# Output of a DFT surrogate for materials that may not exist

Compound, Theory, Remark, Predicted Eg (with band tails) [eV]
amorphous La49Si46Ti5 oxide, ML-HSE06, a learned potential made the glass, 5.31